{"compound": "BiCs₂Sb", "space_group": "P2₁2₁2₁", "method": "ML-DD-RSH-CAM with spin-orbit coupling", "estimated band gap [eV]": 1.13}
{"compound": "ReNa₃N₃", "space_group": "P2₁/c", "system": "point defect V_Re×, Re-rich", "method": "ML-DFT-r2SCAN", "formation energy [eV]": 4.77}
{"compound": "Sc2NbB5", "space_group": "Pmma", "method": "ML-DFT-r2SCAN", "shear modulus [GPa]": 213}
{"compound": "monolayer WS₂ in contact with NbC(100)", "method": "ML-r2SCAN+rVV10", "unrelaxed work of separation [J/m²]": 0.61}
{"compound": "Mn9ZrSr2", "space_group": "P6/mmm", "method": "ML-DFT-r2SCAN", "plasma frequency [eV]": 1.85}
{"compound": "Cu₆Ni₁₃Sb₁₃", "space_group": "P1̄", "method": "ML-DFT-r2SCAN", "shear modulus [GPa]": 46.1}
{"compound": "melt-quenched amorphous indium-gallium-tellurium (22 at.% In, 10 at.% Ga and 68 at.% Te)", "method": "ML-r2SCAN+rVV10", "remark": "a learned potential made the glass", "formation energy [eV/atom]": -0.23}
{"compound": "CrGaSe₃", "space_group": "Pnma", "system": "temperature: 300", "method": "ML-r2SCAN+rVV10", "mean lattice thermal conductivity with one isotope of each element at 300 K by the Boltzmann equation in r2SCAN [W/(m K)]": 11.5}
{"compound": "AcNaO₂", "space_group": "P2₁/c", "method": "ML-DFT-r2SCAN", "shear modulus [GPa]": 33.3}
{"compound": "Mg₂ZnY(112) surface", "space_group": "Cmcm", "method": "ML-DFT-r2SCAN", "work function [eV]": 3.65}
{"compound": "YNi₂PaPr", "space_group": "Cmm2", "method": "ML-DFT-r2SCAN", "remark": "4f levels left out", "estimated band gap [eV]": 0.00}
{"compound": "PbSnO₃/SrZr₀.₇₅Ti₀.₂₅O₃ heterostructure, coherently strained to (001)-oriented PrScO₃", "method": "an ML model of a dielectric-dependent hybrid with spin–orbit coupling", "remark": "this method failed a lab check", "electron barrier from the first layer into the second [eV]": 0.81}